1. CdSnN2 (Pna21), Sb on Sn's site: an ML model of the study of a defect (r2SCAN, against HSE06's band edges) (remark: further charges may be stable) formation energy of the defect with the Fermi level at mid-gap, under growth conditions that favour it -0.59 eV
2. a-Si29.4Lu4.8O65.9: ML-r2SCAN+rVV10 (remark: a learned potential made the glass) Young's modulus of elasticity 68 GPa
3. β-Al1.25Ga0.75O3/β-Al1.5Ga0.5O3 on β-Ga2O3(010): an ML model of a dielectric-dependent hybrid with spin–orbit coupling (remark: this method failed a lab check) Ev(first layer) - Ev(second layer) 0.07 eV
4. P2Te3 (R-3m): ML-r2SCAN+rVV10 (remark: without LO-TO splitting) highest optical phonon frequency at Γ 277 cm^-1
5. Nb(110) on zabuyelite-type Li2CO3(001): ML-r2SCAN+rVV10 (remark: this method failed a lab check) interfacial work of separation 0.56 J/m²
6. SrFe2PN (Cmcm), (1 3 1) facet: ML-r2SCAN E_vac − EF 3.20 eV
7. Sr2SiO4 (P3m1), Cl replacing O (Cl(O)): ML-r2SCAN with HSE06 band edges (remark: further charges may be stable) (+/0) level relative to the valence band maximum 4.94 eV
8. SrGa11 (I41/amd), (001) surface: ML-r2SCAN E_vac − EF 3.88 eV
9. ZrS2(0001)/TaBO4(110) junction: ML-r2SCAN+rVV10 with HSE06 band edges Ev(film) - Ev(substrate) 2.73 eV
10. YNiBi (F-43m), (1 1 0) facet, from the bulk band edges: ML-HSE06 ionization potential (IP) 3.59 eV
11. Sr3CaRe2N6 (P-3m1), interstitial Cu: ML-r2SCAN with HSE06 band edges (remark: further charges may be stable) (+/0) level relative to the valence band maximum 2.25 eV
12. In0.3125Ga0.6875As/GaAs on Al0.9375Ga0.0625As(001): ML-HSE06 with spin–orbit coupling (remark: this method failed a lab check) Ec(second layer) - Ec(first layer) 0.29 eV